Estimates for ideal, clean interfaces

[ML-estimated r²SCAN+rVV10] Lu(10-10) covered by PtSi(101): work of separation = 3.8 J/m²
[ML-estimated r²SCAN+rVV10] Fm-3m Co2MnGa(100) on Pm-3m Ti3AlC(110): work of separation = 4.9 J/m²
[ML-estimated r²SCAN+rVV10] TlBiTe2(01-12) covered by CaMg2As2(10-11): work of separation = 0.5 J/m²
[ML-estimated r²SCAN+rVV10] CsH(100) covered by Pt2Si(100) (remark: this method failed a lab check: work of separation): work of separation = 1 J/m²
[ML-estimated r²SCAN+rVV10] P63mc AlN(10-10) on P4/mbm KAlF4(001): work of separation = 0.4 J/m²
[ML-estimated r²SCAN+rVV10] InGaAs2(001) [zincblende (100)] covered by Pt(111) (remark: this method failed a lab check: work of separation): work of separation = 2.4 J/m²
[ML-estimated r²SCAN+rVV10] Nb3S4(10-10) covered by Nb(100): work of separation = 3.1 J/m²
[ML-estimated r²SCAN+rVV10] P63/mmc BaAgP(0001) on Pnnm RuSb2(110): work of separation = 0.8 J/m²
[ML-estimated r²SCAN+rVV10] Ba2CaWO6(110) covered by PaAs(100) (remark: this method failed a lab check: work of separation): work of separation = 2.2 J/m²
[ML-estimated r²SCAN+rVV10] BaAl2O4(0001) covered by Pt3Te4(0001) (remark: this method failed a lab check: work of separation): work of separation = 0.5 J/m²
[ML-estimated r²SCAN+rVV10] P63mc AlN(0001)A on I41/a CaMoO4(001): work of separation = 1.2 J/m²
[ML-estimated r²SCAN+rVV10] Pm-3m HoRh(110) on P-6m2 ZrTe(11-20): work of separation = 2.1 J/m²